crystal	symmetry	system	functional	result
LaAu2Sb2	No. 3	-	ML-DFT (r2SCAN)	formation energy from the elements -0.67 eV/atom
Li2GaAlO4	No. 166	(01-18) surface plane, from the bulk band edges	ML-DFT (r2SCAN)	IP 6.23 eV